# Surrogate-model predictions for possibly hypothetical materials (not simulated directly)

AgRb4CsN2F7 (P21/c, monoclinic); ML-HSE06 (remark: without LO-TO splitting); top optical phonon: 1537 cm⁻¹
Cu2Zr5Ba2O14 (P3m1, trigonal); ML-r2SCAN; mean electron mass: 9.4 electron masses
IrZnCa3O6 (C2/c, monoclinic); ML-r2SCAN (remark: without LO-TO splitting); top optical phonon: 665 cm⁻¹
Ni2Al5Ge4P (Pmmn, orthorhombic); ML-r2SCAN; plasma frequency: 3.21 eV
Cd2Ca4P3F3 (P2/m, monoclinic); ML-r2SCAN; predicted band gap: 1.61 eV
monolayer BiOCl on a PdTe2 electrode; ML-r2SCAN+rVV10 with HSE06 band edges (remark: this method failed a lab check); electron barrier: 0.11 eV
LiTe2In (Fm-3m, cubic); ML-r2SCAN; plasma frequency: 2.67 eV
film of CuAl on Si(001); ML-r2SCAN; interface energy: 1.19 J/m²
In2ZnSeTe3 (P1, triclinic); ML-r2SCAN and r2SCAN+rVV10; static permittivity: 11.4
AlAs/GaAs0.8125Sb0.1875 on InP(001); ML-HSE06+SOC (remark: this method failed a lab check); electron barrier from the first layer into the second: -0.35 eV
Zn2Ir3Ra (Cmmm, orthorhombic), (201) surface; ML-r2SCAN+rVV10; surface energy: 1.42 J/m²
Cmc21 WP2(010) on Pnma BaBr2(001); ML-r2SCAN+rVV10 with HSE06 band edges (remark: this method failed a lab check); electron barrier: 3.05 eV
RhSc3N (Cmcm, orthorhombic), (001) surface; ML-RPBE; adsorption energy of H by RPBE: -0.95 eV
melt-quenched amorphous Zr0.78Bi0.22O1.89; ML-r2SCAN with HSE06's shift (remark: a learned potential made the glass; this method failed a lab check); predicted Tauc gap: 4.13 eV
Ag6Zn2Mg12Y3Ca16 (P4mm, tetragonal); ML-r2SCAN; plasma frequency: 3.33 eV
BiAuF8 (P21/m); ML-r2SCAN and r2SCAN+rVV10; static permittivity: 7.2
Mg2GeSe4 (Pnma, orthorhombic), (100) surface; ML-r2SCAN; ionization potential: 6.42 eV
AgYSrS3 (P2221, orthorhombic); ML-r2SCAN+rVV10; shear modulus: 29.9 GPa
VZr2Se4 (C2/m, monoclinic); ML-HSE06; predicted band gap: 0.00 eV
La12TeWO24 (Cmcm, orthorhombic); ML-r2SCAN; electronic permittivity by r2SCAN: 4.24
MnNaRbCl4 (Pnma, orthorhombic); ML-r2SCAN, quasi-harmonic to first order; mean linear thermal expansion at 300 K by r2SCAN: 33.5 10⁻⁶/K
melt-quenched amorphous Al0.88Te0.12O1.56; ML-r2SCAN (remark: a learned potential made the glass); static dielectric constant: 9.6
melt-quenched amorphous In0.23Ge0.47Te0.3; ML-r2SCAN+rVV10 (remark: a learned potential made the glass); density: 5.75 g/cm³
TaBaTlSe4 (P21/m, monoclinic), evaluated at temperature T = 300 K; ML-r2SCAN+rVV10; isotopically pure lattice thermal conductivity: 0.38 W/(m K)
ZrY2GeTe6 (R-3m, rhombohedral), neutral missing Te atom (v_Te), Te-rich; ML-r2SCAN; defect formation energy: 2.66 eV
melt-quenched amorphous Al0.55Zr0.39Bi0.06O1.695; ML-r2SCAN (remark: a learned potential made the glass); static dielectric constant: 15.4
AlGaF6 (R-3), (01-12) surface, from the bulk band edges; ML-HSE06; ionization potential: 12.06 eV
bilayer SbOF3; ML-r2SCAN+rVV10 (remark: this method failed a lab check); work of separation: 0.323 J/m²
CoZnF6 (R-3, rhombohedral), evaluated at temperature T = 300 K; ML-r2SCAN+U; isotopically pure lattice thermal conductivity: 5.8 W/(m K)
NaCl(100)/trigonal GeO2(10-10) stack; ML-r2SCAN+rVV10 with HSE06 band edges; valence offset (film less substrate): 0.70 eV
Al3Sr3Ge2SbO14 (P321, trigonal), N at the O position (N_O), in the growth limit that most favours this defect; ML-r2SCAN with HSE06 band edges (remark: further charges may be stable); formation energy with Fermi level in mid gap: 3.32 eV
IrAg2F6 (P42/mnm, tetragonal); ML-r2SCAN; hole mass: 5.1 m_e